Neural-network predictions for known or invented materials:

Calculations on BiB$_4$N$_4$ (R-3m) with ML-r2SCAN+rVV10 yield a predicted band gap of 0.00 eV.
Calculations on Sn$_2$HfSe$_4$ (P2$_1$/m) with ML-r2SCAN+rVV10 yield a predicted band gap of 0.80 eV.
Calculations on Be$_4$Co$_3$NiSi$_{16}$ (P-3m1) with ML-r²SCAN yield a predicted band gap of 0.00 eV.
With ML-r2SCAN+rVV10, we obtain for Ni2ZnSe6 (P-3m1) a predicted band gap of 0.00 eV.